These calculated values have been blurred a little, so none is exact

When Y_B–V_B pair, q = -3 in cubic BN is calculated with approximate r2SCAN, the migration energy (in all three dimensions) is 4.72 eV.
When the +2 state of W_int in monoclinic HfO2 is calculated with approximate r2SCAN (remark: The program warned of excitonic_instability at the lowest form or on the highest hop, so an electronic state may not be the lowest; At the highest saddle the closed shell isn't the lowest electronic state; If the spin changes on the way, to 2 unpaired electrons, the barrier in r2SCAN could be as low as 2.65 eV; If the spin changes on the way, to 2 unpaired electrons, the barrier in HSE06 could be as low as 2.78 eV), the migration barrier (along [1 0 1]) is 3.1 eV.
We ran approximate r2SCAN on Ni atom at an interstitial site, q = +2 in YF3 (space group Pnma) (orthorhombic, unpaired electrons: 2) and found that its activation energy for migration (along [0 1 0]) is 1.87 eV.
When La in interstitial configuration in charge state +3 in zinc-blende ZnTe is calculated with approximate r2SCAN (remark: The r2SCAN search in the smaller supercell gave a path whose top lies 0.3 eV above this path's highest saddle in that same cell), the migration barrier (in all three dimensions) is 0.45 eV.
When the Sn_Al–V_Al complex [-2] in Al2O3 (space group C2/m) (θ-phase) is calculated with approximate HSE06 (remark: The r2SCAN search in the smaller supercell gave a path whose top lies 0.3 eV above this path's highest saddle in that same cell), the energy barrier for diffusion (excluding formation) (along [0 1 0]) is 2.98 eV.
We ran approximate HSE06 on the +2 state of Be atom at an interstitial site in ZrO2 (monoclinic) and found that its diffusion barrier (along [0 0 1]) is 0.34 eV.
When Ag_i, q = +1 in β-Si3N4 is calculated with approximate r2SCAN, the rate-limiting migration barrier (along [0 0 1]) is 0.2 eV.
We ran approximate r2SCAN on Pt-site Cu with an adjacent Pt vacancy in Pt (fcc) and found that its hopping barrier for long-range diffusion (in all three dimensions) is 0.96 eV.
When Cu interstitial in charge state 0 in wurtzite BeO (unpaired electrons: 1) is calculated with approximate r2SCAN, the migration barrier (within the (0 0 1) plane) is 0.82 eV.
We ran approximate r2SCAN on Ge_int carrying total charge +4 in TiO2 (space group P42/mnm) (rutile) (remark: The test that the top is a first-order saddle didn't settle) and found that its energy barrier for diffusion (excluding formation) (along [0 0 1]) is 0.87 eV.
When As_Si with a neighbouring V_Si in fluorite-type NiSi2 is calculated with approximate r2SCAN, the migration barrier (in all three dimensions) is 1.95 eV.
We ran approximate r2SCAN on Zr_Ge with a neighbouring V_Ge with charge -4 in rutile GeO2 and found that its energy barrier for diffusion (excluding formation) (along [1 1 0]) is 3.04 eV.
We ran approximate r2SCAN on Co on the Rh site paired with a Rh vacancy in Rh (fcc) and found that its diffusion barrier (in all three dimensions) is 0.97 eV.